Estimated by a model fitted to DFT

Q: What does estimated DFT-HSE06 give for the (Te_{Si}–Coᵢ) defect complex in 4H-silicon carbide (remark: shallow levels aren't counted)?
A: The transition level ε(+2/+1) measured from the VBM is 1.46 eV.

Task: estimate the ML-predicted DFT-HSE06 result for the (V_{O}–Feᵢ) defect complex in sinoite (disilicon dinitride oxide).
Answer: complex binding energy (positive means attraction) for neutral pair from neutral constituents 1.36 eV

Task: estimate the ML-DFT-HSE06 result for the (Fe_{Hf}–Fᵢ) defect complex in baddeleyite-type hafnia.
Answer: complex binding energy (positive means attraction) for Fermi level at the host's own trapped hole's level 0.04 eV

Q: What does ML-estimated DFT-r2SCAN give for W migration by the vacancy mechanism in Ge [Fd-3m] (diamond-cubic, on Ge's site, paired with a vacancy of Ge, charge +3)?
A: The migration barrier is 1.56 eV.

Q: What does surrogate DFT-r2SCAN give for diffusion of interstitial Sb in gallium phosphide (GaP) [F4̄3m] (zinc-blende, charge state +3)?
A: The migration barrier is 1.49 eV.

Task: estimate the ML-DFT-HSE06 result for the (Sc_{Zr}–Cᵢ) defect complex in monoclinic zirconium dioxide [P2₁/c].
Answer: complex binding energy (positive means attraction) for Sc_{Zr}[-1] + Cᵢ[+1] ⇌ (Sc_{Zr}-Cᵢ)[0] 0.59 eV

Task: estimate the surrogate DFT-HSE06 result for the (Sb_{B}–Hᵢ) defect complex in zinc-blende boron nitride (remark: shallow levels aren't counted).
Answer: transition level ε(+3/+1) measured from the VBM 1.76 eV

Q: What does ML-estimated DFT-HSE06 give for the (F_{O}–Naᵢ) defect complex in beta-gallium(III) oxide [C2/m]?
A: The complex binding energy (positive means attraction) for F_{O}[+1] + Naᵢ[+1] + 2 e⁻ ⇌ (F_{O}-Naᵢ)[0] is -0.34 eV.

Task: estimate the estimated DFT-HSE06 result for the (Cu_{Ca}–Mg_{Ca}) defect complex in fluorite calcium fluoride (remark: shallow levels aren't counted).
Answer: transition level ε(+2/+1) measured down from the CBM 8.71 eV

Task: estimate the ML-predicted DFT-HSE06 result for the (Be_{Si}–Cuᵢ) defect complex in alpha-quartz silica [P3₂21].
Answer: complex binding energy (positive means attraction) for Be_{Si}[-1] + Cuᵢ[+1] ⇌ (Be_{Si}-Cuᵢ)[0] 2.97 eV

Q: What does ML-estimated DFT-HSE06 give for the (Cl_{S}–Na_{W}) defect complex in tungstenite (tungsten disulfide) [P6₃/mmc]?
A: The complex binding energy (positive means attraction) for Cl_{S}[+1] + Na_{W}[-3] ⇌ (Cl_{S}-Na_{W})[-2] is 2.15 eV.

Task: estimate the ML-predicted DFT-HSE06 result for Y on Ga's site next to interstitial Na in wurtzite GaN [P63mc].
Answer: complex binding energy (positive means attraction) for neutral pair from neutral constituents 0.12 eV

Task: estimate the ML-DFT-HSE06 result for the (Al_{In}–Mo_{In}) defect complex in bixbyite indium(III) oxide [Ia3̄].
Answer: complex binding energy (positive means attraction) for Al_{In}[0] + Mo_{In}[+3] ⇌ (Al_{In}-Mo_{In})[+3] 0.2 eV

Task: estimate the ML-estimated DFT-HSE06 result for Na on Cd's site next to interstitial Li in zinc-blende CdTe [F-43m].
Answer: complex binding energy (positive means attraction) for neutral pair from neutral constituents 1.97 eV

Task: estimate the estimated DFT-HSE06 result for the (Fᵢ–Feᵢ) defect complex in diamond cubic silicon [Fd3̄m].
Answer: complex binding energy (positive means attraction) for Fermi energy at mid-gap 0.53 eV

Q: What does ML-DFT-HSE06 give for the (Ga_{As}–Clᵢ) defect complex in zinc-blende gallium arsenide [F4̄3m] (remark: shallow levels aren't counted)?
A: The transition level ε(+1/0) measured from the VBM is 0.31 eV.

Q: What does ML-DFT-HSE06 give for S on O's site next to Y on Be's site in wurtzite BeO [P63mc]?
A: The complex binding energy (positive means attraction) for S_{O}[0] + Y_{Be}[+1] ⇌ (S_{O}-Y_{Be})[+1] is 0.45 eV.

Q: What does estimated DFT-HSE06 give for the (Sr_{Hf}–Oᵢ) defect complex in HZO (HfZrO₄) [Pc] (ordered alloy phase)?
A: The complex binding energy (positive means attraction) for neutral pair from neutral constituents is 1.46 eV.

Task: estimate the surrogate DFT-r2SCAN result for vacancy-assisted diffusion of substitutional Pt on Si sites in nickel disilicide (NiSi₂) [Fm3̄m] (fluorite-type).
Answer: migration barrier 1.87 eV

Task: estimate the ML-predicted DFT-HSE06 result for the (Hf_{Al}–Mnᵢ) defect complex in alpha-aluminum oxide (remark: shallow levels aren't counted).
Answer: transition level ε(+5/+4) measured from the VBM 0.24 eV

Q: What does ML-estimated DFT-HSE06 give for diffusion of interstitial vanadium in yttria (Y₂O₃) [Ia3̄] (bixbyite, charge state +5)?
A: The migration barrier is 1.85 eV.

Q: What does surrogate DFT-HSE06 give for Ge on B's site next to Zn on B's site in cubic BAs [F-43m]?
A: The complex binding energy (positive means attraction) for Fermi energy at the conduction band edge is 0.35 eV.

Q: What does ML-DFT-HSE06 give for diffusion of interstitial Cr in SiGe [F4̄3m] (ordered zinc-blende, charge state +3)?
A: The migration barrier is 1.34 eV.

Q: What does ML-predicted DFT-HSE06 give for the (N_{P}–Mnᵢ) defect complex in zinc-blende indium phosphide [F4̄3m]?
A: The complex binding energy (positive means attraction) for N_{P}[0] + Mnᵢ[+1] ⇌ (N_{P}-Mnᵢ)[+1] is 0.38 eV.